Surrogate-model predictions

Crystal; Symmetry; Case; Functional; Remark; Result
HfO2; Pca21; nearest-neighbor pair of titanium substituting for hafnium and a Cd_Hf substitution; estimated HSE06; shallow levels aren't counted; transition level above valence band (-2/-3) 4.16 eV
GaAs; -; S atom at an interstitial site [+2], zinc-blende; ML-HSE06; -; long-range migration barrier 1.17 eV
SiC; F-43m; Fe migration by the vacancy mechanism, 3C, on Si's site, paired with a vacancy of Si, charge +1; ML-predicted HSE06; -; activation energy for migration 5.8 eV
HfZrO4; Pc; W on Hf's site next to interstitial K, an ordered alloy; surrogate HSE06; shallow levels aren't counted; thermodynamic charge transition level (-3/-5) from the valence band 5.39 eV
hexagonal La2O3; -; Zn_La-H_i pair; ML-predicted HSE06; shallow levels aren't counted; E(-2/-4) − E_VBM 5 eV
Ni; Fm-3m; C_Ni with a neighbouring V_Ni, fcc; estimated r2SCAN; -; hopping barrier for long-range diffusion 1.17 eV
wurtzite GaN; -; Sn on Ga's site next to Zr on Ga's site; ML-predicted HSE06; shallow levels aren't counted; +1/0 level relative to the VBM 3.16 eV
baddeleyite (ZrO2); -; complex of one Hf atom in place of a host Zr atom and interstitial N at nearest-neighbour separation; estimated HSE06; -; binding energy of the neutral pair -0.01 eV
zinc-blende ZnSe; F-43m; Mg on Zn's site next to interstitial Cl; ML-predicted HSE06; shallow levels aren't counted; (+1/0) level measured from the valence band maximum 0.66 eV
hafnon (HfSiO4); -; Mg_Hf substitutional defect in the first coordination shell of interstitial H; ML-predicted HSE06; -; binding energy (positive if they attract) (between neutral defects) 6.2 eV
alpha-Al2O3; -; In_Al-Re_Al pair; estimated HSE06; -; energy lowering upon pairing, In_Al(-2) + Re_Al(-2) → In_Al–Re_Al(-4) 0.04 eV
rutile TiO2; -; gallium atom occupying a titanium site beside beryllium at a titanium site; ML-HSE06; -; binding energy at E_F = mid-gap -0.05 eV
fluorite CaF2; -; Ca monovacancy next to substitutional Br on the F site; estimated HSE06; shallow levels aren't counted; ε(0/-1) above the valence band maximum 2.99 eV
cubic BN; -; Ta on the B site next to a K atom at an interstitial site; ML-estimated HSE06; -; complex binding energy for total charge 0 1.72 eV
diamond (C); -; extra Cu atom between lattice sites and Al substituting for C side by side; ML-estimated HSE06; -; binding energy (positive if they attract) (Al_C(-1) + Cu_i(0) → Al_C–Cu_i(-1)) 0.4 eV
B1 MgO; -; Ca_Mg-O_i complex; surrogate HSE06; shallow levels aren't counted; thermodynamic +2/+1 level above the valence band 0.33 eV
α-quartz SiO2; P3221; nearest-neighbor pair of a Sr_Si substitution and Se on the O site; estimated HSE06; shallow levels aren't counted; thermodynamic 0/-1 level above the valence band 3.66 eV
zinc-blende SiGe; F-43m; nearest-neighbor pair of a F atom at an interstitial site and a Mg atom occupying a Si site, an ordered alloy; ML-estimated HSE06; -; binding energy of the neutral pair 1.63 eV
BAs; F-43m; vanadium migration by the interstitial mechanism, zinc-blende, charge +1; ML-HSE06 hybrid DFT; -; migration barrier 2.27 eV
AlAs; -; Sn_i [+4], zinc-blende; estimated HSE06; -; migration barrier 2.27 eV
wurtzite AlN; -; first-neighbour pair formed by one O atom in place of a host N atom and a single Nb atom replacing Al; ML-estimated HSE06; shallow levels aren't counted; +1/0 charge-state transition energy above the VBM 4.43 eV
2H-WSe2; -; C on W's site next to Nb on W's site; ML-predicted HSE06; -; binding energy when E_F lies at the valence band's top 0.29 eV
β-Ga2O3; -; V_Ga vacancy paired with a vacant Ga site; ML-estimated HSE06; shallow levels aren't counted; CBM-referenced depth of ε(0/-2) 2.28 eV
germanium; -; As on Ge's site next to interstitial Ge; estimated HSE06; shallow levels aren't counted; energy of the +3/+1 transition below the conduction band bottom 0.72 eV